formula, symmetry, theory, bulk resistivity times mean free path along the axis where the product is largest [×10⁻¹⁶ Ω m²]
Ca2YPt4Ga3, P-4m2, ML-DFT (r2SCAN), 30.0